Estimated by a model fitted to DFT

## Ge, Br(Ge) diffusing via V(Ge) in the +2 charge state, diamond-cubic
surrogate r2SCAN results
migration enthalpy: 1.56 eV

## HfO2 in P21/c, mobile interstitial Fe in charge state +2, monoclinic
ML-estimated r2SCAN results
migration barrier: 3.51 eV

## zinc-blende InP, interstitial Zr with charge +1
ML-estimated r2SCAN results
migration barrier: 1.73 eV

## Ru, substitutional As on the Ru sublattice diffusing with a Ru vacancy, hcp
ML-predicted r2SCAN results
energy barrier for diffusion (excluding formation): 1.98 eV

## monoclinic ZrO2, Ca substituting Zr and migrating via a Zr vacancy with charge -6
ML-predicted r2SCAN results
hopping barrier for long-range diffusion: 2.32 eV

## GaP in F-43m, W migration by the interstitial mechanism, zinc-blende, charge +2
ML-predicted r2SCAN results
migration energy: 1.45 eV

## hexagonal La2O3, Cu(i)^0
estimated r2SCAN results
kinetic barrier to long-range diffusion: 0.45 eV

## SiC, +1 state of interstitial S atoms, 4H
surrogate HSE06 results
migration barrier: 1.99 eV

## ZnS in F-43m, migration of interstitial hafnium, zinc-blende, charge 0
ML-estimated r2SCAN results
long-range migration barrier: 1.21 eV

## GeO2, interstitially diffusing S with charge -2, rutile
ML-predicted HSE06 results
activation energy for migration: 0.73 eV

## BeO in P63mc, vacancy-mediated W diffusion, wurtzite, on Be's site, paired with a vacancy of Be, charge +2
surrogate r2SCAN results
activation energy for migration: 2.96 eV

## Cu2O, La in interstitial configuration with charge +3, cuprite
estimated r2SCAN results
hopping barrier for long-range diffusion: 0.81 eV

## TiSi2 in Fddd, substitutional Zr on the Si sublattice diffusing with a Si vacancy, C54
surrogate r2SCAN results
migration energy: 1.74 eV

## YOF in R-3m, W migration by the interstitial mechanism, rhombohedral, charge 0
estimated r2SCAN results
activation energy for migration: 1.64 eV

## HfSiO4, +3 state of diffusing P interstitials, zircon-type
estimated HSE06 results
hopping barrier for long-range diffusion: 1.89 eV

## bulk 2H-WSe2, Ru in interstitial configuration in the +1 charge state
ML-estimated HSE06 results
activation energy for migration: 1.35 eV